Estimated by a model fitted to DFT

We ran ML-HSE06 on a W atom occupying a Hf site paired with a Cr atom at an interstitial site in ferroelectric orthorhombic HfO2 and found that its equilibrium binding energy at mid-gap is 0.55 eV.

We ran estimated HSE06 on Mn at an interstitial site immediately neighbouring the S_O substitutional defect in β-Ga2O3 and found that its binding energy in the neutral charge state is 0.01 eV.